Estimates for ideal, clean interfaces

When TaN(10-10) [P-6m2] on top of RbAgO(110) is calculated with estimated r²SCAN+rVV10 (remark: this method failed a lab check: work of separation), the ideal work of separation (W_sep) is 0.5 J m⁻².